Machine-learning estimates, not calculations

1. PbS (100)/Rb2CaH4 (001) junction: estimated r²SCAN+rVV10 work of interfacial separation 0.26 J m⁻²
2. P63/mmc Ti3Al(10-10) on P42/mnm V8N(100): estimated r²SCAN+rVV10 work of interfacial separation 4.76 J m⁻²
3. F-43m BP(100) on P4/nmm NdOCl(001): estimated r²SCAN+rVV10 work of interfacial separation 0.34 J m⁻²
4. ThTe (110)/Ni3C (10-14) junction: estimated r²SCAN+rVV10 work of interfacial separation 3.44 J m⁻²